- amorphous Sc37Si32Al31 oxide: ML-r2SCAN+rVV10 (remark: a learned potential made the glass) formation energy per atom -3.33 eV/atom
- amorphous Ge16P8As76: ML-r2SCAN+rVV10 (remark: a learned potential made the glass) formation energy per atom 0.08 eV/atom
- amorphous Sn<sub>0.32</sub>Mg<sub>0.29</sub>Si<sub>0.28</sub>Ti<sub>0.11</sub>O<sub>1.71</sub>: ML-r2SCAN+rVV10 (remark: a learned potential made the glass) formation energy per atom -2.58 eV/atom
- amorphous Si52Y48 oxide: ML-r2SCAN+rVV10 (remark: a learned potential made the glass) formation energy per atom -3.42 eV/atom
- amorphous Sn<sub>0.33</sub>Zr<sub>0.27</sub>In<sub>0.22</sub>Zn<sub>0.18</sub>O<sub>1.71</sub>: ML-r2SCAN+rVV10 (remark: a learned potential made the glass) formation energy per atom -2.29 eV/atom
- a-Al$_2$O$_3$–SiO$_2$–MgO (39.9 mol% Al$_2$O$_3$, 44.8 mol% SiO$_2$, 15.4 mol% MgO): ML-r2SCAN+rVV10 (remark: a learned potential made the glass) formation energy per atom -3.10 eV/atom
- amorphous Sr48Zn24La14Al14 oxynitride with 20% N: ML-r2SCAN+rVV10 (remark: a learned potential made the glass) formation energy per atom -2.49 eV/atom
- amorphous Al64Ti23W13 oxide: ML-r2SCAN+rVV10 (remark: a learned potential made the glass) formation energy per atom -3.05 eV/atom
- amorphous Sb<sub>36</sub>Se<sub>35</sub>W<sub>29</sub>: ML-r2SCAN+rVV10 (remark: a learned potential made the glass) formation energy per atom -0.10 eV/atom
- amorphous Ge<sub>44</sub>S<sub>22</sub>Te<sub>34</sub>: ML-r2SCAN+rVV10 (remark: a learned potential made the glass) formation energy per atom -0.04 eV/atom
- amorphous Te61Al25Mg14 oxynitride with 22% N: ML-r2SCAN+rVV10 (remark: a learned potential made the glass) formation energy per atom -1.55 eV/atom
- amorphous As<sub>15</sub>Ga<sub>28</sub>S<sub>57</sub>: ML-r2SCAN+rVV10 (remark: a learned potential made the glass) formation energy per atom -0.47 eV/atom
- amorphous Sb<sub>51</sub>Se<sub>18</sub>Te<sub>31</sub>: ML-r2SCAN+rVV10 (remark: a learned potential made the glass) formation energy per atom -0.01 eV/atom
- amorphous Si79Fe21 at 2.515 g/cm³: ML-r2SCAN+rVV10 (remark: a learned potential made the glass) formation energy per atom 0.15 eV/atom
- amorphous Hf<sub>0.76</sub>Ti<sub>0.11</sub>Si<sub>0.1</sub>Ta<sub>0.03</sub>O<sub>2.015</sub>: ML-r2SCAN+rVV10 (remark: a learned potential made the glass) formation energy per atom -3.58 eV/atom
- amorphous Zn<sub>0.65</sub>In<sub>0.16</sub>Si<sub>0.15</sub>Sn<sub>0.04</sub>O<sub>1.27</sub>: ML-r2SCAN+rVV10 (remark: a learned potential made the glass) formation energy per atom -1.88 eV/atom
- amorphous Si<sub>0.79</sub>N<sub>0.11</sub>H<sub>0.1</sub> (2.189 g/cc): ML-r2SCAN+rVV10 (remark: a learned potential made the glass) formation energy per atom 0.06 eV/atom
- amorphous Zn<sub>0.48</sub>In<sub>0.26</sub>Ga<sub>0.15</sub>Ge<sub>0.11</sub>O<sub>1.315</sub>: ML-r2SCAN+rVV10 (remark: a learned potential made the glass) formation energy per atom -1.72 eV/atom
- amorphous Si<sub>0.72</sub>B<sub>0.15</sub>H<sub>0.07</sub>C<sub>0.06</sub> (1.953 g/cc): ML-r2SCAN+rVV10 (remark: a learned potential made the glass) formation energy per atom 0.36 eV/atom
- amorphous Ti<sub>0.73</sub>Ba<sub>0.27</sub>O<sub>1.73</sub>: ML-r2SCAN+rVV10 (remark: a learned potential made the glass) formation energy per atom -3.38 eV/atom
- amorphous Ti<sub>0.84</sub>Nb<sub>0.09</sub>Bi<sub>0.07</sub>O<sub>2.01</sub>: ML-r2SCAN+rVV10 (remark: a learned potential made the glass) formation energy per atom -3.15 eV/atom
- a-Nb$_2$O$_5$–HfO$_2$–Al$_2$O$_3$–MgO (28.5 mol% Nb$_2$O$_5$, 44.4 mol% HfO$_2$, 10.4 mol% Al$_2$O$_3$, 16.7 mol% MgO): ML-r2SCAN+rVV10 (remark: a learned potential made the glass) formation energy per atom -3.19 eV/atom
- amorphous As23Ge32Te28Se17: ML-r2SCAN+rVV10 (remark: a learned potential made the glass) formation energy per atom 0.02 eV/atom
- amorphous HfO<sub>x</sub>N<sub>y</sub> (N/(N+O) = 0.66): ML-r2SCAN+rVV10 (remark: a learned potential made the glass) formation energy per atom -2.38 eV/atom